Properties predicted by machine learning (not calculations)

When Mg on In's site in Sr3InRhO6 (space group R-3c) is calculated with ML-HSE06 (remark: further charges may be stable), the (-1/0) defect level above the top of the valence band is 0.7 eV.
When S incorporated on the F sublattice (SF) in monoclinic C8H4F3N (space group P2_1/c) is calculated with ML-HSE06 (remark: further charges may be stable), the (-1/0) defect level above the top of the valence band is 2.7 eV.
When a vacant Sb site (VSb) in cubic GaAl3Sb4 (space group P-43m) is calculated with ML-r2SCAN with HSE06 band edges (remark: further charges may be stable), the (-1/0) defect level above the top of the valence band is 0.7 eV.
When Ag on Te's site in Ag3TaTe4 (space group I-42m) is calculated with ML-r2SCAN+rVV10 with HSE06 band edges (remark: further charges may be stable), the (-1/0) defect level above the top of the valence band is 0.9 eV.
When antisite Al on the S sublattice (AlS) in tetragonal SrZnAl2S5 (space group I4/mcm) is calculated with ML-HSE06 (remark: further charges may be stable), the (-1/0) defect level above the top of the valence band is 2.7 eV.
When antisite Zn on the W sublattice (ZnW) in tetragonal zinc tungstate (ZnWO4) (space group I4_1/a) is calculated with ML-HSE06 (remark: further charges may be stable), the (-1/0) defect level above the top of the valence band is 1.5 eV.
When a vacant Bi site (VBi) in monoclinic bismuth sulfide (Bi2S3) (space group P2_1/c) is calculated with ML-r2SCAN+rVV10 with HSE06 band edges (remark: further charges may be stable), the (-1/0) defect level above the top of the valence band is 0.8 eV.
We ran ML-r2SCAN with HSE06 band edges on Al incorporated on the Ge sublattice (AlGe) in orthorhombic Ga2GeO5 (space group Cmcm) (remark: further charges may be stable) and found that its (-1/0) defect level above the top of the valence band is 1.4 eV.
We ran ML-HSE06 on O on Se's site in ZnBe3Se4 (space group P-43m) (remark: further charges may be stable) and found that its (-1/0) defect level above the top of the valence band is 2.9 eV.
When Br incorporated on the O sublattice (BrO) in monoclinic magnesium molybdate (MgMoO4) (space group C2/m) is calculated with ML-r2SCAN with HSE06 band edges (remark: further charges may be stable), the (-1/0) defect level above the top of the valence band is 4.8 eV.
When Ta incorporated on the Zr sublattice (TaZr) in rhombohedral Sr7Zr(BO3)6 (space group R-3) is calculated with ML-HSE06 (remark: further charges may be stable), the (-1/0) defect level above the top of the valence band is 4.8 eV.
When Al incorporated on the Hf sublattice (AlHf) in hexagonal hafnium disulfide (HfS2) (space group P6_3/mmc) is calculated with ML-HSE06 (remark: further charges may be stable), the (-1/0) defect level above the top of the valence band is 0.3 eV.
We ran ML-DD-RSH-CAM on Mg incorporated on the Zn sublattice (MgZn) in tetragonal ZnGa2SiAs4 (space group I-42m) (remark: further charges may be stable) and found that its (-1/0) defect level above the top of the valence band is 2.0 eV.
We ran ML-r2SCAN+rVV10 with HSE06 band edges on Pd on Rb's site in Rb2MgS2 (space group Ibam) (remark: further charges may be stable) and found that its (-1/0) defect level above the top of the valence band is 2.1 eV.
When N incorporated on the Se sublattice (NSe) in cubic SiAs4Se8 (space group F-43m) is calculated with ML-r2SCAN+rVV10 with HSE06 band edges (remark: further charges may be stable), the (-1/0) defect level above the top of the valence band is 0.0 eV.
When Mg incorporated on the Bi sublattice (MgBi) in orthorhombic BiSbTe3 (space group Pnma) is calculated with ML-r2SCAN+rVV10 with HSE06 band edges (remark: further charges may be stable), the (-1/0) defect level above the top of the valence band is 0.0 eV.